Estimates, from a fitted model

Columns: ML-estimated Debye temperature θ_D [K]; ML-estimated temperature of fusion [K]; ML-estimated energy of formation [eV per atom]; ML-estimated thermal conductivity [W/(m K)]
Sr₀.₂₂₂₅Ca₀.₆₆₇₅Mn₄As₁₂ (Im3̄, cubic) is 330 1153 -0.32 2.11
ZnGdCuTe₃ is 190 1278 -0.88 1.08
NbCuSi₃Ni₄ is 460 1538 -0.54 10.0
Au₀.₄₃Pt₀.₅₇Te₂ is 190 1145 -0.20 1.50
Re₄SiSb₂ is 240 1789 -0.02 7.5
GdPd₂ is 230 1701 -0.86 16.8
Sr3B4 is 370 1634 -0.25 6.9
Sr₂CuS₀.₃₅Mo₀.₆₅O₆ is 370 1595 -2.39 1.91